Surrogate-model predictions for possibly hypothetical materials (not calculations):

Calculations on F6H3NSb (#15) with ML-r²SCAN+rVV10 yield a hole density of states mass of 24 m_e. Calculations on Ba2Cu2TeSO9 (R3m) with ML-r2SCAN yield a hole density of states mass of 9 m_e. Calculations on GdNpO5 (#15) with ML-r2SCAN yield a hole density of states mass of 4 m_e. Calculations on Ag2Cl4FrTl (#23) with ML-r²SCAN+rVV10 yield a hole density of states mass of 1.2 m_e. Calculations on C10H8MnN6O4As2 (#2) with ML-r²SCAN+rVV10 yield a hole density of states mass of 11 m_e. Calculations on F5LaSr (#123) with ML-r2SCAN yield a hole density of states mass of 6 m_e. Calculations on GeC2N6H12F6 (#5) with ML-r²SCAN+rVV10 yield a hole density of states mass of 8 m_e. With ML-r²SCAN+rVV10, we obtain for BrF2O4Si2 (#2) a hole density of states mass of 9 m_e. With ML-r²SCAN+rVV10, we obtain for AlIn5S9 (#185) a hole density of states mass of 7 m_e. With ML-r2SCAN, we obtain for Ca3(PO4)2 (P-1) a hole density of states mass of 8 m_e. With ML-r2SCAN, we obtain for F6K2Ru (#136) a hole density of states mass of 23 m_e. With ML-r2SCAN, we obtain for F6GaRb3 (#42) a hole density of states mass of 22 m_e. With ML-r²SCAN+rVV10, we obtain for Ba3NpS6V (#11) a hole density of states mass of 5 m_e. Calculations on B2O9Sm4 (#14) with ML-r2SCAN yield a hole density of states mass of 9 m_e. Calculations on KTlMnO3 (P-1) with ML-r²SCAN+U yield a hole density of states mass of 8 m_e. With ML-r²SCAN+rVV10, we obtain for C28H29NO5 (C2/c) a hole density of states mass of 10 m_e. Calculations on SrZnSi2O6 (P321) with ML-r²SCAN+U yield a hole density of states mass of 7 m_e. With ML-r²SCAN+rVV10, we obtain for BaCaKTe4Y (#10) a hole density of states mass of 0.9 m_e. Calculations on C13H19Pb3O5 (#4) with ML-r²SCAN+rVV10 yield a hole density of states mass of 5 m_e. Calculations on Al2BiFeMoO9 (#2) with ML-r²SCAN+U yield a hole density of states mass of 5 m_e. With ML-r²SCAN+rVV10, we obtain for AgGa2LiTe4 (#82) a hole density of states mass of 0.8 m_e. With ML-r2SCAN, we obtain for Al2GaP3 (#8) a hole density of states mass of 1.5 m_e. With ML-r2SCAN, we obtain for CdLi2O12Ta4 (#62) a hole density of states mass of 6 m_e. Calculations on YNbRh2Sb2 (Pmn21) with ML-r2SCAN yield a hole density of states mass of 1.3 m_e.